Surrogate-model predictions

ML-predicted r2SCAN+rVV10 gives Pm-3m ScPt (110) with a Pm-3m TaIr3 (111) overlayer a work of interfacial separation of 4.02 J/m^2.

ML-predicted r2SCAN+rVV10 gives P6/mmm HfB2 (0001) with a P6/mmm NbAu2 (10-10) overlayer a work of interfacial separation of 5.96 J/m^2.

ML-predicted r2SCAN+rVV10 predicts that I4/m Nb4N5 (100) with a P6_3/mmc Ta3AlC2 (0001) overlayer has a work of interfacial separation of 3.78 J/m^2.

ML-predicted r2SCAN+rVV10 predicts that Fm-3m HfN(100) on Fm-3m CoSi2(111) has a work of interfacial separation of 2.57 J/m^2.

ML-predicted r2SCAN+rVV10 gives Pm-3m LaZn(111) on R-3m Ca2AsI(0001) (remark: this method failed a lab check: work of separation) a work of interfacial separation of 0.63 J/m^2.

ML-predicted r2SCAN+rVV10 predicts that I4/mcm Co2B (101) with a Pm-3m MgAg (100) overlayer has a work of interfacial separation of 3 J/m^2.

ML-predicted r2SCAN+rVV10 predicts that Fd-3m LaRu2 (110) with a P4/mmm MnPt (110) overlayer has a work of interfacial separation of 3.64 J/m^2.

ML-predicted r2SCAN+rVV10 predicts that Fd-3m LaRh2(111) on Pm-3m ZrRh3(100) has a work of interfacial separation of 3.32 J/m^2.

ML-predicted r2SCAN+rVV10 gives Im-3m Cr (111) with a P6_222 NbSi2 (0001) overlayer a work of interfacial separation of 3.86 J/m^2.

ML-predicted r2SCAN+rVV10 gives R-3c Zr3O (10-11) with a Cmcm YSi (111) overlayer a work of interfacial separation of 2.37 J/m^2.

ML-predicted r2SCAN+rVV10 gives P6/mmm LaZn5 (10-10) with a Pm-3m BaNbO3 (100) overlayer a work of interfacial separation of 2.29 J/m^2.

ML-predicted r2SCAN+rVV10 gives Cmcm TaB(001) on P-3m1 SiTe2(01-11) a work of interfacial separation of 2.64 J/m^2.

ML-predicted r2SCAN+rVV10 predicts that a La (111) coating on brookite-type TiO2 (001) (remark: this method failed a lab check: a work of adhesion's change between two substrates) has a work of separation (WoS) of 2.14 J/m^2.

ML-predicted r2SCAN+rVV10 gives I4/mmm Gd2BiO2 (001) with a P6/mmm NdGa2 (10-12) overlayer a work of interfacial separation of 2.39 J/m^2.

ML-predicted r2SCAN+rVV10 predicts that a Mo (110) coating on B-terminated YB2 (0001) (remark: this method has passed no lab check, and failed one on pairs that react) has a work of separation (WoS) of 6.27 J/m^2.

ML-predicted r2SCAN+rVV10 gives Pnma Sr3SiO (100) with a Fm-3m CeO2 (111) overlayer a work of interfacial separation of 1.29 J/m^2.